Estimated by a model fitted to DFT

Compound  Space group  System  Method  Remark  Result
monoclinic HfO2  P21/c  interstitial K beside a S atom occupying an O site  ML-HSE06  shallow levels aren't counted  thermodynamic charge transition level (+1/0) from the valence band 5.34 eV
quartz-type GeO2  -  interstitial B atom in the +3 charge state  ML-predicted r2SCAN  -  energy barrier for diffusion (excluding formation) 0.83 eV
SiGe, ordered as zinc blende (the real alloy is random)  -  P replacing a Ge atom beside B on the Si site  ML-predicted HSE06  -  binding energy (positive if they attract) (B_Si(-1) + P_Ge(+1) → B_Si–P_Ge(0)) 0.3 eV
zincite (ZnO)  -  B_Zn-S_O complex  ML-predicted HSE06  -  energy released by the reaction B_Zn(+1) + S_O(0) → B_Zn–S_O(+1) 0.39 eV
zircon-type HfSiO4  -  first-neighbour pair formed by substitutional W on the Hf site and the Sc_Si substitutional defect  ML-HSE06  shallow levels aren't counted  -1/-2 transition level relative to the CBM (downward) 1.29 eV
α-quartz SiO2  P3221  oxygen interstitial beside a cadmium atom occupying a silicon site  ML-HSE06  shallow levels aren't counted  transition level above valence band (-2/-4) 5.58 eV
cuprite Cu2O  -  complex of a sodium atom occupying a copper site and a sulfur atom occupying an oxygen site  surrogate HSE06  -  charge-neutral pair binding energy -0.21 eV
monoclinic ZrO2  P21/c  Se on the O site next to a N_i interstitial  estimated HSE06  shallow levels aren't counted  +4/+3 thermodynamic level (from VBM) 1.23 eV
Si3N4  P63/m  C on N moving with a neighbouring V_N, q = +2, β-phase  ML-r2SCAN  -  migration barrier 4.13 eV
diamond  -  N_C-Si_C pair  estimated HSE06  -  charge-conserving binding energy for N_C(0) + Si_C(0) → N_C–Si_C(0) 1 eV
diamond cubic Si  -  nearest-neighbour pair of an extra Ni atom between lattice sites and Pd on the Si sublattice  ML-estimated HSE06  -  complex binding energy with E_F at mid-gap 0.5 eV
wurtzite BeO  P63mc  one B atom in place of a host Be atom and one B atom in place of a host Be atom on neighbouring sites  ML-HSE06  -  binding energy at E_F = the conduction band's bottom -3.25 eV
hexagonal La2O3  -  complex of Zn in place of one La atom and interstitial Na  estimated HSE06  -  E_B (neutral) 5 eV
ceria (CeO2)  Fm-3m  F substituting for O with I on the O sublattice as its nearest neighbour  surrogate HSE06  shallow levels aren't counted  ε(+4/+2) above the valence band maximum 0.62 eV
4H-SiC  -  Si at a C site next to an extra, interstitial Mn atom  estimated HSE06  -  energy lowering upon pairing, Si_C(+1) + Mn_i(+2) → Si_C–Mn_i(+3) 1.33 eV
sinoite (Si2N2O)  -  Te_O-Y_Si complex  surrogate HSE06  -  binding energy (positive if they attract) (between neutral defects) 2.06 eV
beta-Ga2O3  -  Mo_Ga substitution beside cadmium in place of one gallium atom  ML-predicted HSE06  -  binding energy (positive if they attract) (Cd_Ga(-1) + Mo_Ga(+2) → Cd_Ga–Mo_Ga(+1)) 0.91 eV
MgO  -  +1 state of Na on interstitial sites, rock-salt  surrogate HSE06  -  diffusion barrier 1.05 eV
zinc-blende CdTe  F-43m  Na at an interstitial site with the C_Cd substitutional defect as its nearest neighbour  ML-estimated HSE06  shallow levels aren't counted  +3/+1 charge-state transition energy above the VBM 0.51 eV
InGaZnO4  P2/m  complex of a Mg_In substitution and Sn on the Ga site, an ordered alloy  estimated HSE06  -  binding energy associated with Mg_In(-1) + Sn_Ga(+1) → Mg_In–Sn_Ga(0) 0.36 eV
Y3Al5O12  Ia-3d  As on the O site paired with a O vacancy [+1], garnet  ML-predicted r2SCAN  -  activation energy for migration 2.19 eV
α-Al2O3  -  Cl on O moving with a neighbouring V_O in charge state -1  ML-predicted r2SCAN  -  migration barrier 5.32 eV
zinc-blende ZnSe  -  Sn at a site normally held by Zn adjacent to substitutional As on the Zn site  ML-predicted HSE06  shallow levels aren't counted  transition level above valence band (+1/-1) 1.9 eV
anatase TiO2  -  Re_Ti-Be_i complex  surrogate HSE06  -  binding energy (positive if they attract) (Re_Ti(+3) + Be_i(+2) → Re_Ti–Be_i(+5)) -0.54 eV
zircon, ZrSiO4  -  vacant O site adjacent to interstitial Mn  estimated HSE06  -  binding energy for v_O(+2) + Mn_i(+2) → v_O–Mn_i(+4) -0.74 eV
2H-WSe2  P63/mmc  one Mn atom in an interstitial position and interstitial O on neighbouring sites  ML-predicted HSE06  -  energy lowering upon pairing, Mn_i(+1) + O_i(-2) → Mn_i–O_i(-1) 1.27 eV
ZnTe  F-43m  cadmium migration by the interstitial mechanism, zinc-blende, charge 0  ML-HSE06  -  migration barrier 0.8 eV
bulk 2H-WS2  -  H_i defect immediately neighbouring one S atom in an interstitial position  ML-predicted HSE06  -  binding energy (Fermi level at mid-gap) 0.86 eV
zinc-blende InP  F-43m  complex of As in place of one P atom and interstitial H  estimated HSE06  -  binding energy (Fermi level at the valence band's top) 0.19 eV
wurtzite GaN  P63mc  complex of interstitial F and an extra, interstitial N atom  ML-predicted HSE06  shallow levels aren't counted  location of ε(0/-1) above the valence band edge 2.5 eV
tetragonal SrTiO3  I4/mcm  Cd on Sr's site next to Si on Sr's site  estimated HSE06  -  binding energy in the neutral charge state 0.09 eV
zinc-blende GaAs  -  Cd substituting for Ga next to a missing Ga atom  ML-estimated HSE06  shallow levels aren't counted  -2/-3 level relative to the VBM 0.82 eV